# Approximate values from a learned model for real and hypothetical materials (not calculations)

We ran ML-HSE06 hybrid DFT on CuP10 in No. 2 and found that its estimated Eg is 1.69 eV.

When cubic RhSi(100) on top of B1 MgO(100), lattice match 2 is calculated with ML-r2SCAN+rVV10 with HSE06 band edges (remark: this method failed a lab check), the φBn is 3.25 eV.

When Ca2SrTi3O9 in No. 123 is calculated with ML-r2SCAN+rVV10, without spin-orbit coupling, over all directions, the me* is 0.68 m_e.

We ran ML-r2SCAN+rVV10 on amorphous silicon-carbon-oxygen-hydrogen (44 at.% Si, 26 at.% C, 6 at.% O and 24 at.% H, 2.143 g/cm3) (remark: a learned potential made the glass) and found that its E is 105 GPa.